tetragonal B₂CoFeZn₄ (P4mm) was studied in ML-DFT-r2SCAN, where its plasmonic quality factor −ε1/ε2 at 633 nm equals 0.03.

Within ML-DFT-r2SCAN, La8PdAg2 (C2/m) is found to have a plasmonic quality factor −ε1/ε2 at 633 nm of 0.58.